{"compound": "Ag2MgGeSe4", "space_group": "Pmn21", "method": "ML-r2SCAN meta-GGA", "remark": "without LO-TO splitting", "highest optical phonon frequency at Γ [cm⁻¹]": 302}